GeIrFe14 in Cmmm; ML-r2SCAN; Drude plasma frequency: 4.5 eV
RhSi in contact with BeTe(110); ML-r2SCAN; interface energy E_int: 1.5 J/m²
zirconium ruthenium phosphide (Zr3Ru4P) in R-3m, (01-15) face; ML-r2SCAN; E_vac − EF: 3.8 eV
amorphous In70Ga25Sn5 oxide; ML-r²SCAN+rVV10 (remark: a learned potential made the glass); tensile modulus: 111 GPa
copper mercury aluminum selenide (CuHg2AlSe4) in I-4, La at the Hg position (La_Hg); ML-r²SCAN+rVV10 with HSE06 band edges (remark: further charges may be stable); E(+/0) - E_VBM: 0.8 eV
amorphous Ge49Se35Te16; ML-r²SCAN with HSE06's shift (remark: a learned potential made the glass; this method failed a lab check); predicted E_Tauc: 0.6 eV
Ba3LiCu4P5O20 in P63; ML-r2SCAN; ΔHf: -2.3 eV/atom
vanadium rhenium bismuth oxide (V3Re3Bi2O18) in P-62m; ML-r2SCAN; predicted band gap Eg: 0.0 eV
CdSi8P3 in C2/c, Cd antisite on the P site (Cd_P), growth conditions giving the lowest defect formation energy; ML-r²SCAN with HSE06 band edges (remark: further charges may be stable); defect formation enthalpy with the Fermi energy at midgap: 2.1 eV
Hf16.6Ti10.4Bi7.6O65.4 glass; ML-r2SCAN (remark: a learned potential made the glass); static dielectric constant ε0: 24
cobalt titanium selenide (Co2Ti3Se8) in C2/m; ML-HSE06; predicted band gap Eg: 0.2 eV
RbHI2 in Pnnm; ML-r²SCANh; static dielectric constant: 7
BaS2 in C2/c, N on S's site; ML-HSE06 (remark: further charges may be stable); E(0/-) - E_VBM: 1.9 eV
zirconium titanium oxide (ZrTiO4) in P2/c, (001) face; ML-r2SCAN; ionisation energy: 7.7 eV
C8H4Br2O2 in C2/c; ML-HSE06; predicted band gap Eg: 3.8 eV
lanthanum magnesium germanide (La2MgGe2) in P4/mbm, (201) face; ML-r2SCAN; surface energy γ: 1.0 J/m²
Nb(110)/KTaO3(110) interface; ML-r²SCAN+rVV10 (remark: this method failed a lab check); work of separation: 1.9 J/m²
V3InBAu3(113) surface in P-4m2; ML-r2SCAN; E_vac − EF: 4.4 eV
Tb5O4(SO3)2Cl3 in C2/m, Cl migration by the interstitial mechanism, charge: -1, path: the easiest; ML-r²SCAN on a learned potential's paths; activation energy for migration: 0.6 eV
thallium strontium palladium selenide (Tl7SrPd12Se16) in Cm; ML-r2SCAN; ΔHf: -0.5 eV/atom
Cd3(PO4)2 in P-1; ML-r²SCAN+rVV10; predicted band gap Eg: 3.0 eV
arsenic-tellurium glass (68 at.% As and 32 at.% Te); ML-r²SCAN+rVV10 (remark: a learned potential made the glass); gravimetric density: 5.2 g/cc
Na3Ni7Y6O24 in Amm2; ML-HSE06; predicted band gap Eg: 0.0 eV
cesium yttrium beryllium fluoride (CsYBeF6) in P21/m, Be antisite on the Y site (Be_Y), growth conditions giving the lowest defect formation energy; ML-r²SCAN with HSE06 band edges (remark: further charges may be stable); defect formation enthalpy with the Fermi energy at midgap: 0.6 eV